Machine-learning estimates, not calculations

## Ba₃MgNb₂O₉(011̄1)/WSe₂(0001) interface
estimated r2SCAN+rVV10 results
work of separation W_sep: 0.5 J/m^2

## KLaO₂(101̄4)/NaScO₂(0001) interface
estimated r2SCAN+rVV10 results
work of separation W_sep: 0.7 J/m^2

## P2/c YTaO4(010) on Fm-3m KI(110)
estimated r2SCAN+rVV10 results
work of separation W_sep: 0.3 J/m^2

## Pm-3m ThRh3(100) on P21/c Co2Al9(001)
estimated r2SCAN+rVV10 results
work of separation W_sep: 6 J/m^2

## ThP(100)/TiW(100) [bcc (100)] interface
estimated r2SCAN+rVV10 results
work of separation W_sep: 2.5 J/m^2

## Fm-3m Al(110) on Pm-3m MgAu(111)
estimated r2SCAN+rVV10 results
work of separation W_sep: 2.2 J/m^2

## Ag(111)/ZnCl₂(010) interface
estimated r2SCAN+rVV10 results
remark: this method failed a lab check: work of separation
work of separation W_sep: 0.6 J/m^2

## Y₂BiO₂(001)/Cu₃NbS₄(100) interface
estimated r2SCAN+rVV10 results
remark: this method failed a lab check: work of separation
work of separation W_sep: 2 J/m^2

## YSb(100)/Pd₇Se₂(001) interface
estimated r2SCAN+rVV10 results
work of separation W_sep: 1.9 J/m^2

## I-42d AgAlSe2(110) on P21/c La2Si2O7(001)
estimated r2SCAN+rVV10 results
work of separation W_sep: 1 J/m^2

## ZrIr₃(111)/Nb₂GaC(0001) interface
estimated r2SCAN+rVV10 results
work of separation W_sep: 5.6 J/m^2

## Sr(111)/N-terminated TaN(101̄2) (tungsten carbide structure)
estimated r2SCAN+rVV10 results
remark: this method has passed no lab check, and failed one on pairs that react
work of separation W_sep: 2.1 J/m^2